Rough figures, taken from calculations and perturbed at random.

We report the approximate DFT-r2SCAN ΔE (substituting for Ga in bulk In<sub>0.5</sub>Ga<sub>0.5</sub>P, relative to the main interface site) for Ga- or In-site Fe at the In<sub>0.5</sub>Ga<sub>0.5</sub>P-on-GaAs(001) interface (1.56 × 10¹⁴ atoms per square centimeter) as -0.02 eV.
In the case of a Co<sub>3</sub>Ni gate on a-SiO<sub>2</sub> (remark: a learned potential made the glass), the unrelaxed interfacial separation energy per unit area from approximate DFT-r2SCAN is 0.47 J/m^2.
With exchange and correlation described by approximate DFT-HSE06, the pair binding energy for neutral defects (> 0 is attractive) for Al on Zr's site next to La on Zr's site in monoclinic ZrO2 (P21/c) (remark: the host may rearrange around Al_Zr–La_Zr(0)) is 2.5 eV.
Method: approximate HSE06 + spin-orbit coupling; property: conduction band offset of InAs<sub>0.75</sub>Sb<sub>0.25</sub> with respect to MgS<sub>0.375</sub>Te<sub>0.625</sub>; structure: the MgS<sub>1−x</sub>Te<sub>x</sub> (x = 0.625)/InAs<sub>1−x</sub>Sb<sub>x</sub> (x = 0.25) interface, (110) orientation, at the in-plane lattice constant of InAs (remark: this method failed a lab check: barrier for electrons); value: about -1.34 eV.
Note on LaOBr on MoS2 (remark: this method failed a lab check: barrier for holes): valence band offset of MoS<sub>2</sub> with respect to LaOBr with approximate r2SCAN+rVV10 with HSE06 band edges is about 0.9 eV.
In approximate DFT-r2SCAN, the partitioning energy (bulk AlN minus bulk GaN) associated with the Se-on-N substitutional defect at the interface of AlN on (0001)-oriented GaN (2.85 × 10¹⁴ atoms per square centimeter) is 0.9 eV.
Property: (2+/+) level relative to the valence band maximum; system: a substitutional Ti impurity at the Hf site adjacent to a substitutional Sc impurity at the Hf site in monoclinic ZrHfO<sub>4</sub> (Pc, no. 7, modeled as an ordered alloy) (remark: the host may rearrange around Sc_Hf–Ti_Hf(+1); the host may rearrange around Sc_Hf–Ti_Hf(+2)); approximate PBE0 value: 0.94 eV.
